compound; theory; remark; Schottky barrier to the conduction band [eV]
monolayer α-In2Se3 (tetrahedral In down) on Co(0001); ML-r2SCAN+rVV10 with HSE06 band edges; this method failed a lab check; 0.14
Rh(111) contact to 1L WSSe (S side down); ML-r2SCAN+rVV10 with HSE06 band edges; this method failed a lab check; 0.80
Al(100) contact to 1L PdSe₂; ML-r2SCAN+rVV10 with HSE06 band edges; this method failed a lab check; 1.07
Zn(0001) contact to 1L Sb₂Te₃; ML-r2SCAN+rVV10 with HSE06 band edges; this method failed a lab check; -0.18
ZrC(100) contact to 1L ZrSe₂; ML-r2SCAN+rVV10 with HSE06 band edges; this method failed a lab check; 0.20
Pt₃Sn(111) contact to 1L MoSi₂N₄; ML-r2SCAN+rVV10 with HSE06 band edges; this method failed a lab check; 0.95
TiC(100) contact to 1L ZrSe₃; ML-r2SCAN+rVV10 with HSE06 band edges; this method failed a lab check; 0.44
TiSe₂ contact to 1L PtSe₂; ML-r2SCAN+rVV10 with HSE06 band edges; this method failed a lab check; 1.24
PtTe contact to 1L SnSe₂; ML-r2SCAN+rVV10 with HSE06 band edges; this method failed a lab check; 0.17
Ag(111) contact to 1L SnSe₂; ML-r2SCAN+rVV10 with HSE06 band edges; this method failed a lab check; 0.00
VSe₂ contact to 1L BiOBr; ML-r2SCAN+rVV10 with HSE06 band edges; this method failed a lab check; 0.34
monolayer SnSe2 on Ta2Se; ML-r2SCAN+rVV10 with HSE06 band edges; this method failed a lab check; 0.13